formula, method, remark, electron barrier [eV]
Mg(10-10) on top of tetragonal GeO2(110), ML-r²SCAN+rVV10 with HSE06 band edges, this method failed a lab check, 0.1
Cmcm ZrSi2(010) on Amm2 KNbO3(010), ML-r²SCAN+rVV10 with HSE06 band edges, this method failed a lab check, -0.1
Cmcm TiSi2(010) on P63/mmc BN(0001), ML-r²SCAN+rVV10 with HSE06 band edges, this method failed a lab check, 1.7
PdCu3(110) on top of KYS2(10-11), ML-r²SCAN+rVV10 with HSE06 band edges, this method failed a lab check, 0.9
Pm-3m CuAu3(100) on Fm-3m PbSe(110), ML-r²SCAN+rVV10 with HSE06 band edges, this method failed a lab check, -0.1
P63/mmc Ti2AlN(0001) on P-3m1 BaMg2P2(10-11), ML-r²SCAN+rVV10 with HSE06 band edges, this method failed a lab check, 0.0
Fm-3m ZrB12(111) on F-43m ZnSe(110), ML-r²SCAN+rVV10 with HSE06 band edges, this method failed a lab check, 0.5
I4/m Ta4N5(001) on P63/mmc MoS2(0001), ML-r²SCAN+rVV10 with HSE06 band edges, this method failed a lab check, 0.3
I4/mmm In(001) on 4H SiC(10-10), ML-r²SCAN+rVV10 with HSE06 band edges, this method failed a lab check, 1.7
W5Si3(110) on top of In6S7(100), ML-r²SCAN+rVV10 with HSE06 band edges, this method failed a lab check, 0.2
TiAl3(001) on top of KCl(100), ML-r²SCAN+rVV10 with HSE06 band edges, this method failed a lab check, 1.6
WP2(111) on top of Sr2PdO3(001), ML-r²SCAN+rVV10 with HSE06 band edges, this method failed a lab check, 0.6